Estimated by a model fitted to DFT

monoclinic hafnium dioxide, complex formed by a bromine atom occupying an oxygen lattice site and an indium atom occupying a hafnium lattice site by ML-hybrid DFT (HSE06) (remark: shallow levels aren't counted) => transition level above valence band (+4/+2) 0.27 eV
4H-SiC (space group P63mc), Cl on C's site next to O on C's site by ML-estimated hybrid DFT (HSE06) => binding energy (positive if they attract) (Cl_C(+1) + O_C(0) → Cl_C–O_C(+1)) 1.3 eV
α-quartz silicon dioxide, complex formed by interstitial carbon and interstitial lithium by estimated hybrid DFT (HSE06) (remark: shallow levels aren't counted) => transition level below conduction band (+1/0) 3.81 eV